* amorphous Zr76Si12Ta7Y5 oxide: ML-r2SCAN+rVV10 (remark: a learned potential made the glass) modulus of elasticity 127 GPa
* amorphous Si76Ge24 oxynitride with 35% N: ML-r2SCAN+rVV10 (remark: a learned potential made the glass) modulus of elasticity 113 GPa